Output of a DFT surrogate for materials that may not exist.

[ML-r²SCAN+rVV10] I-42m Zr3GeO8(001) on R3m MoS2(0001) (remark: this method failed a lab check): work of separation per unit area = 0.4 J/m^2
[ML-r²SCAN+rVV10] H1 O2 Ta1 [R3m]: bulk modulus B_0 = 116 GPa
[ML-r²SCAN+rVV10] Ac2O3 [P21/m]: m_e* = 0.5 m₀
[ML-r²SCAN+rVV10 with HSE06 band edges] Pm-3m PrCd(100) on Fm-3m NaCl(100) (remark: this method failed a lab check; 4f levels left out): n-type Schottky barrier height = 0.8 eV
[ML-r²SCAN] Ir [Fm3̄m], single tin impurity atom: E_sol relative to the pure solute element = 0.6 eV
[ML-r²SCAN] Br19 Cs1 Pb7 Sb2 Te1 [P1̄]: electronic part of the relative permittivity at the r²SCAN level = 5.1
[ML-r²SCAN] In9 Ni5 Pt1 Sn3 Y6 [P6̄2m]: plasma frequency = 2.9 eV
[ML-r²SCAN+rVV10] Ba (110) bonded to Al-terminated 312 MAX-type Ti₃AlC₂ (0001) (remark: this method failed a lab check): interface separation energy = 1.5 J/m^2
[ML-HSE06 + SOC] interface of Hg₀.₃₁₂₅Zn₀.₆₈₇₅S with GaAs, (001) orientation, at the in-plane lattice constant of GaAs (remark: this method failed a lab check): electron barrier from Hg₀.₃₁₂₅Zn₀.₆₈₇₅S into GaAs = 0.4 eV
[ML-r²SCAN] In1 Ti1 Zn1 [P6₃/mmc]: mean linear CTE at 300 K = 13 ppm/°C
[ML-r²SCAN] amorphous SiO₂/HfO₂ gate stack with 75% La–25% Sc oxide dipole layer (remark: a learned potential made the glass; this method failed a lab check; the HfO2 is largely crystalline): ΔVt = -0.54 V
[ML-r²SCAN+rVV10 with HSE06 band edges] Sc1 Si1 Te3 [P3̄1m], tellurium-site nitrogen (remark: further charges may be stable): (0/-) CTL above the VBM = 0.0 eV
[ML-r²SCAN+rVV10] Li2TlIn10Pd2Pb [R3]: bulk modulus B_0 = 55 GPa
[ML-r²SCAN+rVV10] a-Si₁₆.₈Y₁₅B₄.₈O₆₃.₄ (remark: a learned potential made the glass): density ρ = 3.6 g/cm³
[ML-r²SCAN+rVV10 with HSE06 band edges] BaSe (100)/SiS₂ (010): hole barrier from BaSe into SiS₂ = 2.3 eV
[ML-r²SCAN with HSE06 band edges] InAl3N4 [P21], N on In's site, in the growth that favours it most (remark: further charges may be stable): formation energy ΔE_f with the Fermi level at the center of the bandgap = 7.3 eV